Values estimated by a neural network for possibly hypothetical materials.

* amorphous Al$_{0.8}$Si$_{0.2}$O$_{0.64}$N$_{0.64}$/4H-SiC: ML-r²SCAN with hybrid band edges (remark: a learned potential made the glass; this method failed a lab check) electron injection barrier 0.8 eV
* BaInGa2 (Pnma), (100) surface: an ML model of the study of adsorption in HSE06+D4 (starting from r²SCAN's structures) E$_{ads}$(Cl) from HSE06+D4 -2.3 eV
* junction between β-Al$_{1.5}$Ga$_{0.5}$O$_3$ and β-Al$_{0.75}$In$_{0.25}$GaO$_3$ (substrate: β-Al$_{0.75}$Ga$_{1.25}$O$_3$(−201)): an ML model of a dielectric-dependent hybrid+SOC (remark: this method failed a lab check) E$_c$(β-Al$_{0.75}$In$_{0.25}$GaO$_3$) - E$_c$(β-Al$_{1.5}$Ga$_{0.5}$O$_3$) -0.8 eV
* Bi$_2$Y$_3$S$_7$ (#12): ML-r2SCAN shear elastic modulus 23 GPa